Machine-learning estimates for known or invented materials (not simulated directly)

crystal; symmetry; system; method; remark; result
CsLa2AgSe4; #160; -; ML-r2SCAN+rVV10 and PBEsol; -; electronic permittivity 6.59
Ca3YCoO6; #92; at 300 K; ML-r2SCAN+U; -; isotopically pure lattice thermal conductivity 4.9 W/(m K)
Rb2GeCl6; Fm-3m; -; ML-r2SCAN and r2SCAN+rVV10; -; static dielectric constant 5.32
HfS2(0001) contacted by Ni3Sn4(100); -; -; ML-r2SCAN+rVV10 with HSE06 band edges; this method failed a lab check; electron barrier 0.27 eV
Na2LiRhH6; P-3m1; (0001) surface, from the bulk band edges; ML-r2SCAN; -; ionization potential 4.76 eV
Rb2LiNb3S3Br12; C2; -; ML-HSE06+D3; -; estimated band gap 2.58 eV
V2AlC(0001) on top of Si(111), coincidence cell 3; -; -; ML-r2SCAN+rVV10; this method failed a lab check; work of separation 4.07 J/m²
Sc3PdSi3; #12; -; ML-PBEsol; -; resistivity at 300 K 58 μΩ cm
Sc6Mg16Ga7Si; #225; -; ML-r2SCAN, quasi-harmonic to first order; -; mean linear thermal expansion at 300 K by r2SCAN 16.5 10⁻⁶/K
La2AlPdAu2; #149; -; ML-r2SCAN; -; shear modulus 19.4 GPa
LaMn2(PSe4)2; #69; -; ML-r2SCAN+U; -; hole mass 2.36 m_e
Zn2SnTe3; #15; -; ML-r2SCAN+rVV10; -; electron effective mass 0.30 m_e
amorphous Si0.86Y0.14OxNy (N/(N+O) = 0.24); -; -; an ML model of a learned potential; -; density 2.87 g/cm³
CaReBRhO7; #60; -; ML-r2SCAN; -; electronic permittivity 7.51
Sc8Si3SbTe4; #166; -; ML-r2SCAN; -; shear modulus 46.5 GPa
crystalline HfTaC2 electrode on amorphous HfSiO4; -; -; ML-r2SCAN; a learned potential made the glass; unrelaxed work of separation 1.32 J/m²
CoOs3; P63/mmc; (11-22) surface; ML-r2SCAN; -; surface energy 3.29 J/m2
Nb6NiGe; #200; -; ML-r2SCAN; -; estimated band gap 0.00 eV
KLiSe; #194; -; ML-r2SCAN+rVV10; -; mean lattice thermal conductivity with one isotope of each element at 300 K by the Boltzmann equation in r2SCAN 3.9 W/(m K)
apatite-type Ba5V3O12F; -; -; ML-r2SCAN; -; hole mass 15.6 m_e
amorphous As11Sb55Se34; -; -; ML-r2SCAN; a learned potential made the glass; static dielectric constant 37.1
tungsten(VI) oxide (WO3); #57; Nb_W center; an ML model of the study of a defect (r2SCAN, against HSE06's band edges); further charges may be stable; defect's formation energy in mid-gap, under the growth that favours it 1.37 eV
Cu3Au(111) bonded to Mo2N(100); -; -; ML-r2SCAN+rVV10; this method failed a lab check; work of separation 2.90 J/m²
Sr2ReO5; Pnma; -; ML-r2SCAN; -; hole mass 3.8 m_e
GaAs/In0.25Al0.75As0.3125P0.6875 heterojunction, (001) orientation, at the in-plane lattice constant of GaAs; -; -; ML-HSE06 + SOC; this method failed a lab check; hole barrier from the first layer into the second 0.70 eV
hafnium (Hf); #194; chromium dissolved at low concentration; ML-r2SCAN; -; heat of solution from its element 0.82 eV
Sr31Mg16Sn32; Cm; -; ML-r2SCAN; -; shear modulus 24.4 GPa
ZrCu5Si(001); #123; -; ML-r2SCAN; -; adsorption energy of O by r2SCAN -1.16 eV
bismuth monochloride (BiCl); #12; -; ML-r2SCAN+rVV10; without LO-TO splitting; highest zone-center phonon 193 cm-1
In0.1875Ga0.8125Sb/In0.125Al0.375Ga0.5Sb heterojunction, (001) orientation, at the in-plane lattice constant of In0.5Al0.5Sb; -; -; ML-HSE06 + SOC; this method failed a lab check; electron barrier from the first layer into the second 0.42 eV
LiCuAs; #216; -; ML-r2SCAN; -; resistivity at 300 K 10.4 μΩ cm
ZnGe4P4; #62; -; ML-r2SCAN; -; mean lattice thermal conductivity with one isotope of each element at 300 K by the Boltzmann equation in r2SCAN 13.0 W/(m K)